ML-r2SCAN with HSE06's shift predicts that amorphous Al54La30Hf16 oxynitride with 42% N (remark: a learned potential made the glass; this method failed a lab check) has an estimated optical band gap (Tauc) of 3.82 eV.

ML-r2SCAN+rVV10 gives triclinic MgBeAl₂Si₂N₆ (P1, #1) (temperature: 300) an isotropic average of the lattice thermal conductivity tensor at 300 K without isotopic disorder (phonon Boltzmann equation, r2SCAN meta-GGA) of 73 W/(m·K).

an ML model of a learned potential gives amorphous Sb19Si20Se61 a mass density of 3.98 g/cc.

ML-r2SCAN with HSE06 band edges gives an YZn/4H-SiC (0001̄) Schottky contact (remark: this method failed a lab check) an E_c − E_F at the interface of 2.13 eV.

ML-r2SCAN+rVV10 predicts that tetragonal Li₃Sn₂Br₅Cl₂ (I4/mmm, #139) has an electron band mass of 0.32 m_0.

ML-DFT-r2SCAN predicts that the C₃Zr/amorphous zirconia interface (remark: a learned potential made the glass) has a work of separation with slabs frozen at the interface geometry of 1.98 J/m2.

ML-r2SCAN+rVV10 with HSE06 band edges predicts that thallium fluoroberyllate (100) on a beryllium oxide (0001)A substrate has a valence band lineup (Tl₂BeF₄ measured from BeO) of 0.72 eV.

ML-DFT-r2SCAN gives the (111) surface of SbCuSn (Pmma) a r²SCAN ΔE_ads(H) of 0.09 eV.

ML-DFT-r2SCAN gives v(S) (q = 0) in monoclinic Cu₂ZnSiSe₂S₂ (C2, #5) (under sulfur-rich conditions) a defect formation enthalpy ΔH_f of 3.00 eV.

ML-DFT-r2SCAN predicts that orthorhombic GeS (Pnma, #62) has an optical dielectric constant of 10.8.

ML-r2SCAN with HSE06 band edges gives Sb(Ge) in tetragonal Ca₂GeO₄ (I4/mmm, #139) (in the growth limit that most favours this defect) (remark: further charges may be stable) a formation energy ΔE_f with the Fermi level at the center of the bandgap of -0.03 eV.

ML-DFT-r2SCAN predicts that tetragonal ZnPd intermetallic (P4/mmm, #123) has a plasma frequency of 7.50 eV.

ML-r2SCAN+rVV10 predicts that orthorhombic HfZnCuSiP₃Se₉ (P2₁2₁2₁, #19) has an effective mass of holes of 2.32 m_0.

an ML model of a calculation of effective masses (r2SCAN on HSE06's structure, without spin-orbit coupling) gives monoclinic Mg₄Al₂P₄O₉ (P2/m, #10) a mean hole effective mass m_h* of 0.81 m_0.

ML-r2SCAN with HSE06 band edges gives Ca5Si3 on α-Ga2O3(0001) (remark: this method failed a lab check) an E_c − E_F at the interface of 0.08 eV.

ML-DFT-r2SCAN predicts that a neutral La vacancy in BaLa3Ga8Ru8 (I4/mmm) (La-rich) has a defect formation enthalpy ΔH_f of 4.27 eV.

ML-DFT-r2SCAN gives trigonal strontium zinc niobium oxide (Sr₃ZnNb₂O₉) (P3̄m1, #164) (for T = 300 K) a lattice thermal conductivity without isotope scattering of 2.63 W/(m·K).

ML-DFT-r2SCAN gives an orthorhombic Y₂Ti₅Zn₂Ag₂O₁₆(110) slab (Fmm2, #42) a surface energy of 1.10 J/m2.

ML-r2SCAN+rVV10 gives the sodium (100)/rubidium hexachloroplatinate (111) interface (remark: this method failed a lab check) an ideal work of separation of 1.22 J/m2.

ML-HSE06 + spin-orbit coupling predicts that the In₀.₀₆₂₅Al₀.₄₃₇₅Ga₀.₅As–In₀.₅Ga₀.₅As₀.₈₁₂₅P₀.₁₈₇₅ heterointerface on GaAs(001) (remark: this method failed a lab check) has a valence band lineup (In₀.₀₆₂₅Al₀.₄₃₇₅Ga₀.₅As measured from In₀.₅Ga₀.₅As₀.₈₁₂₅P₀.₁₈₇₅) of -0.29 eV.

ML-r2SCAN+rVV10 with HSE06 band edges predicts that a rhodium (111) contact to single-layer hafnium disulfide (remark: this method failed a lab check) has an E_c − E_F at the interface of 0.55 eV.

an ML model of a dielectric-dependent hybrid + spin-orbit coupling predicts that the yttrium scandate–silver niobate heterointerface on LaScO₃(001) (remark: this method failed a lab check) has a conduction band lineup (AgNbO₃ measured from YScO₃) of -3.28 eV.

ML-DFT-r2SCAN gives Al₀.₅₂Hf₀.₂La₀.₁₇Si₀.₁₁OxNy glass (N/(N+O) = 0.5) (remark: a learned potential made the glass) a static dielectric constant ε_0 of 15.3.

ML-DFT-r2SCAN predicts that the (001) face of tetragonal PdPtAgAl intermetallic (P4mm, #99) has a surface energy of 1.17 J/m2.

ML-RPBE gives the (001) surface of NaMgFeCr2VO8 (C2/m) an energy of adsorption of CO (GGA-RPBE) of -1.19 eV.

ML-DFT-r2SCAN gives monoclinic strontium gallium silicide (Sr₂Ga₃Si₄) (Cm, #8) a shear elastic modulus of 34.8 GPa.

ML-RPBE predicts that a monoclinic KSc₈Hf₄C₉Cl₆(001) slab (C2/m, #12) has a RPBE ΔE_ads(*S) of 0.07 eV.

ML-r2SCAN with HSE06 band edges predicts that v(Nb) in orthorhombic niobium palladium selenide (Nb₂Pd₃Se₈) (Pbam, #55) (in the growth limit that most favours this defect) (remark: further charges may be stable) has a formation energy ΔE_f with the Fermi level at the center of the bandgap of 2.59 eV.

ML-r2SCAN+rVV10 on a learned potential's paths predicts that Ga vacancy (v(Ga)) diffusion in cubic gallium nitride (GaN) (F4̄3m, #216) (ion charge: 3, path: the easiest) has a migration barrier of 2.08 eV.

an ML model of the study of adsorption in HSE06+D4 (starting from r2SCAN's structures) predicts that the (0001) surface of Li4MgGe (P-3m1) has an E_ads(O) from HSE06+D4 of -1.80 eV.

ML-r2SCAN+rVV10 predicts that monoclinic manganese gold selenide (MnAuSe₂) (C2/c, #15) has a plasma frequency of 1.73 eV.

ML-DFT-r2SCAN predicts that glassy B₈C₈Mo₈Zr₇₆ (remark: a learned potential made the glass) has a mass density of 6.57 g/cc.